Properties predicted by machine learning for known or invented materials.

[ML-HSE06] cubic Ag7PS6 [P213, #198], H in an interstitial position (H_i) (remark: further charges may be stable): trap level E_t − E_v (+1/0) = 1.70 eV
[ML-HSE06] monoclinic N2Te3 [C2/m, #12], substitutional Si on the N site (Si_N) (remark: further charges may be stable): trap level E_t − E_v (+1/0) = 0.63 eV
[ML-r2SCAN+rVV10 with HSE06 band edges] In2NP [R3m], interstitial N (remark: further charges may be stable): trap level E_t − E_v (+1/0) = 0.63 eV
[ML-r2SCAN+rVV10 with HSE06 band edges] PdGeO3 [C2/m], Pd on Ge's site (remark: further charges may be stable): trap level E_t − E_v (+1/0) = 0.44 eV
[ML-r2SCAN+rVV10 with HSE06 band edges] monoclinic Cd3Se2S [Cc, #9], substitutional In on the Cd site (In_Cd) (remark: further charges may be stable): trap level E_t − E_v (+1/0) = 1.67 eV
[ML-r2SCAN with HSE06 band edges] monoclinic AlBrF4 [P21/c, #14], vacant F site (Va_F) (remark: further charges may be stable): trap level E_t − E_v (+1/0) = 1.97 eV
[ML-HSE06] tetragonal BaAgTeF [P4/nmm, #129], substitutional Sr on the Ag site (Sr_Ag) (remark: further charges may be stable): trap level E_t − E_v (+1/0) = 2.24 eV
[ML-r2SCAN+rVV10 with HSE06 band edges] triclinic SbAsS4 [P-1, #2], Sb-on-S antisite (Sb_S) (remark: further charges may be stable): trap level E_t − E_v (+1/0) = 1.06 eV
[ML-HSE06] orthorhombic Zn2SnO4 [Imma, #74], substitutional Cl on the O site (Cl_O) (remark: further charges may be stable): trap level E_t − E_v (+1/0) = 2.80 eV
[ML-r2SCAN with HSE06 band edges] monoclinic ZrTiO4 [P2/c, #13], substitutional N on the O site (N_O) (remark: further charges may be stable): trap level E_t − E_v (+1/0) = 1.82 eV
[ML-HSE06] hexagonal CaAs [P-62m, #189], substitutional Ge on the As site (Ge_As) (remark: further charges may be stable): trap level E_t − E_v (+1/0) = 0.06 eV
[ML-r2SCAN with HSE06 band edges] BaWO3F2 [P21], Tm on W's site (remark: further charges may be stable; 4f levels left out): trap level E_t − E_v (+1/0) = 1.43 eV
[ML-HSE06] orthorhombic BaCaO2 [Pnma, #62], substitutional Sm on the Ca site (Sm_Ca) (remark: further charges may be stable; 4f levels left out): trap level E_t − E_v (+1/0) = 4.22 eV
[ML-r2SCAN with HSE06 band edges] In2SnO5 [Cmcm], N on Sn's site (remark: further charges may be stable): trap level E_t − E_v (+1/0) = 1.82 eV
[ML-HSE06] hexagonal Zr2N2Se [P63/mmc, #194], vacant Se site (Va_Se) (remark: further charges may be stable): trap level E_t − E_v (+1/0) = 1.17 eV
[ML-HSE06] ZnTiO3 [R3c], Al on Zn's site (remark: further charges may be stable): trap level E_t − E_v (+1/0) = 3.80 eV
[ML-HSE06] triclinic MgGe2O5 [P-1, #2], substitutional Ni on the Mg site (Ni_Mg) (remark: further charges may be stable): trap level E_t − E_v (+1/0) = 0.97 eV
[ML-r2SCAN+rVV10 with HSE06 band edges] trigonal MgZnSe2 [P3m1, #156], substitutional Al on the Mg site (Al_Mg) (remark: further charges may be stable): trap level E_t − E_v (+1/0) = 2.73 eV
[ML-r2SCAN with HSE06 band edges] rhombohedral Ba3(BO3)2 [R-3c, #167], vacant B site (Va_B) (remark: further charges may be stable): trap level E_t − E_v (+1/0) = 1.56 eV
[ML-HSE06] tetragonal Ba4SiAs4 [P42/nmc, #137], Si self-interstitial (Si_i) (remark: further charges may be stable): trap level E_t − E_v (+1/0) = 0.75 eV
[ML-HSE06] tetragonal Na2SrO4 [I41/a, #88], substitutional Cl on the O site (Cl_O) (remark: further charges may be stable): trap level E_t − E_v (+1/0) = 1.21 eV
[ML-HSE06] tetragonal CdP2 [I4122, #98], substitutional Zn on the P site (Zn_P) (remark: further charges may be stable): trap level E_t − E_v (+1/0) = 1.01 eV
[ML-HSE06] cubic MgHg3S4 [P-43m, #215], H in an interstitial position (H_i) (remark: further charges may be stable): trap level E_t − E_v (+1/0) = 1.37 eV
[ML-HSE06] trigonal InGa3N4 [P3m1, #156], substitutional Sn on the In site (Sn_In) (remark: further charges may be stable): trap level E_t − E_v (+1/0) = 1.83 eV